# A fitted model's guesses for known or invented materials (not calculations)

ML-r2SCAN meta-GGA run on PtTi on an a-Al₂O₃ substrate, interfacial oxygen 7 nm⁻² (remark: a learned potential made the glass) finished: unrelaxed work of separation = 3.12 J/m²
ML-r2SCAN meta-GGA run on Mo₃Tc on an a-ZrO₂ substrate (remark: a learned potential made the glass) finished: unrelaxed work of separation = 2.93 J/m²